Q: What does ML-r2SCAN shifted to the HSE06 gap + SOC give for RbTlY2Cl8 (R-3)?
A: The refractive index at 589 nm (across c) is 1.77.